Machine-learning estimates, not calculations

surrogate r2SCAN+rVV10 run on R-3m RbLuS2(0001) on Pm-3m ScF3(110) finished: work of separation = 0.31 J/m²